## Li2PdGe [F-43m], (110) surface
ML-r2SCAN results
WF: 3.89 eV

## strontium phosphide Sr8P5 [C2/m, monoclinic]
ML-r²SCAN+rVV10 results
E_form: -1.15 eV per atom

## Al0.75Ga0.25As0.8125Sb0.1875/In0.9375Ga0.0625As0.9375Sb0.0625 interface grown on InAs0.25P0.75(001)
ML-HSE06 + SOC results
remark: this method failed a lab check
CBO (second layer − the first layer): -0.96 eV

## amorphous W0.62Cu0.38
ML-r2SCAN results
remark: a learned potential made the glass
ΔE_f: 0.43 eV per atom

## β-AlxIn1−xGaO3 (x = 0.5)/β-Al0.25In0.5Ga1.25O3 interface grown on β-Al0.5Ga1.5O3(010)
an ML model of a dielectric-dependent hybrid + SOC results
remark: this method failed a lab check
CBO (second layer − the first layer): -0.19 eV

## ThGd2GeO4N2(110) surface [Cmc21, orthorhombic]
ML-r2SCAN results
ionisation energy: 4.44 eV

## Cu (100) on a RbAlF4 (001) substrate
ML-r²SCAN+rVV10 with HSE06 band edges results
remark: this method failed a lab check
φ_Bn: 5.48 eV

## MoAl5 contact to β-Ga2O3 (100)
ML-r²SCAN with HSE06 band edges results
remark: this method failed a lab check
φ_Bn: -0.04 eV